Estimates for ideal, clean interfaces

Calculations on hexagonal rhenium(101̄0) on a cubic indium antimonide (110) substrate with surrogate r²SCAN+rVV10 (remark: this method failed a lab check: work of separation) yield an ideal work of separation (W_sep) of 2.24 J m⁻².
With surrogate r²SCAN+rVV10, we obtain for tetragonal titanium trialuminide (001) on a cubic LaMg₂(100) substrate an ideal work of separation (W_sep) of 2.31 J m⁻².
With surrogate r²SCAN+rVV10, we obtain for tetragonal Ca₃BN₃(110) on a tetragonal calcium molybdate (001) substrate an ideal work of separation (W_sep) of 1.04 J m⁻².
With surrogate r²SCAN+rVV10, we obtain for rhombohedral copper indium oxide (011̄2) on a rhombohedral TlErS₂(0001) substrate an ideal work of separation (W_sep) of 0.38 J m⁻².
Calculations on tetragonal hafnium silicate (101) on an orthorhombic ruthenium diantimonide (110) substrate with surrogate r²SCAN+rVV10 yield an ideal work of separation (W_sep) of 0.7 J m⁻².
With surrogate r²SCAN+rVV10, we obtain for rhombohedral calcium uranate (011̄2) on a monoclinic zirconia(111) substrate an ideal work of separation (W_sep) of 1.94 J m⁻².
With surrogate r²SCAN+rVV10, we obtain for cubic palladium diantimonide (100) on a cubic trichromium silicide (100) substrate an ideal work of separation (W_sep) of 2.6 J m⁻².
Calculations on I41md TaP(001) on P-3m1 Sc2C(10-10) with surrogate r²SCAN+rVV10 yield an ideal work of separation (W_sep) of 4.05 J m⁻².
Calculations on K(110) on N-ended TaN(11−21) (ε-TaN structure) with surrogate r²SCAN+rVV10 (remark: this method has passed no lab check, and failed one on pairs that react) yield a separation work of 1.33 J m⁻².
Calculations on cubic chromium(100) on a cubic YPt₂(110) substrate with surrogate r²SCAN+rVV10 yield an ideal work of separation (W_sep) of 3.47 J m⁻².
With surrogate r²SCAN+rVV10, we obtain for tetragonal dicobalt boride (110) on a hexagonal strontium(101̄0) substrate an ideal work of separation (W_sep) of 3.11 J m⁻².
With surrogate r²SCAN+rVV10, we obtain for C2/m CuAl(001) on P-3m1 BaMg2Sb2(0001) (remark: this method failed a lab check: work of separation) an ideal work of separation (W_sep) of 1.5 J m⁻².